Machine-learning estimates, not calculations

When R-3m PtTe(0001) on P21/m Nb2Se3(10-1) is calculated with ML-estimated r2SCAN+rVV10, the work of separation is 0.4 J/m^2.
When orthorhombic Sr<sub>2</sub>PdO<sub>3</sub>(001)/rhombohedral RbSmS<sub>2</sub>(0001) is calculated with ML-estimated r2SCAN+rVV10, the work of separation is 0.3 J/m^2.
When AlB2-type YSi<sub>2</sub>(10-10)/α-V<sub>3</sub>S(100) is calculated with ML-estimated r2SCAN+rVV10, the work of separation is 3 J/m^2.
We ran ML-estimated r2SCAN+rVV10 on I4/mmm Pt2Si(100) on Pm-3m ScAl3(100) and found that its work of separation is 3.5 J/m^2.